Values estimated by a neural network for possibly hypothetical materials (not first-principles results).

With ML-r2SCAN and HSE06, we obtain for Sc3MnAlS7 (scandium manganese aluminum sulfide) in P63, No. 173 a static dielectric constant κ of 16.4.

With ML-r2SCAN+rVV10, we obtain for amorphous ZnO/SnO2-doped Ga2O3 (10.8 mol% ZnO and 9 mol% SnO2) (remark: a learned potential made the glass) a Young's modulus E of 118 GPa.

Calculations on amorphous SiO2/HfO2 with a mixed-oxide dipole layer (50% Rb, 50% Sr) with ML-r²SCAN (remark: a learned potential made the glass; this method failed a lab check; the HfO2 is largely crystalline) yield a V_t shift of -1.766 V.

With ML-r²SCAN, we obtain for Sc3AgHf3Si2 in P-62m a modulus of rigidity of 57 GPa.

Calculations on GaInSeO2 in R-3m, No. 166 with ML-HSE06+D3 yield a formation enthalpy of -1.38 eV per atom.

With ML-HSE06 + spin-orbit coupling, we obtain for the CdS/In0.8125Ga0.1875As interface, pseudomorphic on Ge(110) (remark: this method failed a lab check) a valence band offset (first layer relative to the second layer) of -1.60 eV.

With ML-r²SCAN, we obtain for Zn3Si3P2N4 in Cm, No. 8 a modulus of rigidity of 103 GPa.

With ML-r²SCAN, we obtain for a (0001)-oriented ordered SnSe0.125S0.875 surface in R3, No. 146 (from the bulk band edges) an ionization energy of 4.81 eV.

With ML-r²SCAN, we obtain for an amorphous SiO2/HfO2 gate stack with 3.6×10¹⁴ cations/cm² in its 50% Na–50% In oxide dipole layer (remark: a learned potential made the glass; this method failed a lab check; the HfO2 is largely crystalline) a V_t shift of -0.987 V.

Calculations on Fm-3m NiO(100) on Cmc21 Sr2Nb2O7(010) with ML-r2SCAN+rVV10 (remark: this method failed a lab check) yield a work of separation per unit area of 0.90 J/m2.

With ML-r²SCAN, we obtain for RbKMg3O4 in Aea2 a bulk modulus B of 73 GPa.

With ML-PBEsol, we obtain for the (21-30) surface plane of Mg2IrMo3 intermetallic in P63/mmc, No. 194 a vacuum work function of 3.98 eV.

With ML-r2SCAN+rVV10, we obtain for a-Nb2O5-Al2O3 (28 mol% Al2O3, balance Nb2O5) (remark: a learned potential made the glass) a volumetric mass density of 4.05 g cm⁻³.

Calculations on the As_Se defect in AlPSe4 in P-42c, No. 112 with ML-r2SCAN+rVV10 with HSE06 band edges (remark: further charges may be stable) yield a (0/+) charge transition level above the VBM of 0.55 eV.

Calculations on ScCrCl6 (scandium chromium chloride) in P-31m, No. 162 with ML-r2SCAN+U+rVV10 yield a conduction-band effective mass of 8.1 mₑ.

With ML-r²SCAN, we obtain for amorphous SiO2/HfO2 with an oxide layer of 50% Be and 50% V, at 10.9×10¹⁴ cations/cm² (remark: a learned potential made the glass; this method failed a lab check; the HfO2 is largely crystalline) a V_t shift of -0.007 V.

With ML-HSE06, we obtain for ZrTe2O8 in C2/c, No. 15 an optical dielectric constant of 3.88.

With ML-r²SCAN, we obtain for the (1 1 0) surface plane of TaO2Br (tantalum dioxybromide) in P4/n, No. 85 an ionization energy of 7.57 eV.

With ML-r²SCAN, we obtain for a (1 1 0)-oriented wurtzite-stannite MnCu2SiS4 surface (from the bulk band edges) an ionization energy of 5.14 eV.

With ML-HSE06, we obtain for the (10-1) surface of Al(SO4)F in C2/c (from the bulk band edges) an ionization energy of 10.54 eV.

With ML-r²SCAN, we obtain for TmCO3Cl in Pnma, No. 62 a modulus of rigidity of 29.4 GPa.

With ML-r²SCAN, we obtain for ordered Cd0.5Mg0.5O in Cmc21, No. 36 a modulus of rigidity of 33.6 GPa.

Calculations on Pd on CdSe(10-10) with ML-r2SCAN with HSE06 band edges (remark: this method failed a lab check) yield a barrier height Φ_Bn of 0.09 eV.

With ML-HSE06 + spin-orbit coupling, we obtain for the AlSb/In0.125Ga0.875As0.6875Sb0.3125 interface, pseudomorphic on In0.25Ga0.75As(001) (remark: this method failed a lab check) a valence band offset (first layer relative to the second layer) of 0.17 eV.